Approximate values from a learned model for possibly hypothetical materials (not simulated directly):

rhombohedral Sc5Al2C3 [R-3m, #166]
functional: ML-r²SCAN
average linear thermal expansivity at T = 300 K: 9.0 ppm/°C

cubic YZn3 [Pm-3m, #221]
functional: ML-r²SCAN
average linear thermal expansivity at T = 300 K: 19.4 ppm/°C